ML-HSE predicts that amorphous Sr67Al23Ti10 oxynitride with 32% N (remark: a learned potential made the glass) has an estimated gap with tail states of 2.79 eV. ML-r2SCAN with HSE06's shift gives Sn14Ge35Te27S24 glass (remark: a learned potential made the glass; this method failed a lab check) an estimated Tauc bandgap E_g of 0.59 eV. ML-r2SCAN+U gives Bi2GaVO6 (R3) an incompressibility of 125 GPa. ML-r2SCAN+rVV10 gives Ag3SbS4 (Pma2) a shear modulus of elasticity of 11.2 GPa. ML-HSE gives the (110) surface of Y3O3N (Pnma) (from the bulk band edges) an ionisation energy of 4.38 eV. ML-r²SCAN gives the Al2O3–crystalline MoIrC2 interface (remark: a learned potential made the glass) an unrelaxed W_sep of 1.12 J m-2. ML-r2SCAN+rVV10 gives (Ga2O3)0.258(SnO2)0.491(SiO2)0.252 glass (remark: a learned potential made the glass) a ΔE_f of -2.06 eV/atom. ML-r2SCAN+rVV10 gives β-Li3Sb(100) deposited on cubic BP(110) (remark: this method failed a lab check) an ideal work of separation of 1.03 J m-2. ML-r2SCAN+rVV10 gives the Nb(100)–monolayer BiOCl interface an unrelaxed work of adhesion of 1.13 J m-2. ML-RPBE gives CS3Te3Y8(20-25) (R-3m) an E_ad of N using RPBE of -2.03 eV. ML-r²SCAN gives Ag3Sr2 (Imm2) a plasma frequency ω_p of 4.09 eV. ML-r2SCAN+rVV10 with HSE06 band edges predicts that monolayer BiOBr on PdTe2 (remark: this method failed a lab check) has an n-SBH of -0.07 eV. ML-r2SCAN+rVV10 with HSE06 band edges gives the AlN(11−20)–Mo(110) interface an n-SBH of 2.68 eV. ML-r²SCAN predicts that the (110) surface of Ce4Y5Zn2Au6 (Cmce) has a work function φ of 3.09 eV. ML-r2SCAN+rVV10 with HSE06 band edges predicts that hexagonal MoS2(0001) with an orthorhombic Sr2Si(100) overlayer has a valence band offset ΔE_v (positive if lower in MoS2) of 0.98 eV. ML-r²SCAN gives H8LiNa2RbZn2(100) (I41/a) an ionisation energy of 5.34 eV. ML-r2SCAN with HSE06 band edges predicts that the point defect Zn_Cu in As2Cu4O9 (Pnma) (remark: further charges may be stable) has an acceptor ionization energy (0/-) of 2.61 eV. an ML model of a dielectric-dependent hybrid + SOC predicts that a La0.5Bi0.5Al0.75Sc0.25O3/Sr0.5Pb0.5SnO3 heterostructure on a (001) PbSnO3 substrate (remark: this method failed a lab check) has a conduction band offset ΔE_c (positive if lower in La0.5Bi0.5Al0.75Sc0.25O3) of -0.63 eV. ML-r²SCAN gives the Al2O3–AuY interface (remark: a learned potential made the glass; this method failed a lab check) a Φ_m,eff of 3.48 eV. ML-r2SCAN+rVV10 predicts that Sn71P7Se22 glass (remark: a learned potential made the glass) has a ΔE_f of -0.02 eV/atom. ML-r²SCAN predicts that the (061) surface of BaMg4Cu2 (Cmmm) has a surface formation energy of 0.73 J m-2. ML-r2SCAN+rVV10 gives InSnO (I4/m) an estimated band gap of 0.00 eV. ML-r²SCAN gives Mg3N5ScZr2 (P1) a heat of formation of -1.55 eV/atom. ML-r2SCAN+rVV10 predicts that As5Cs5GeLi6(100) (P21) has an ionisation energy of 1.58 eV.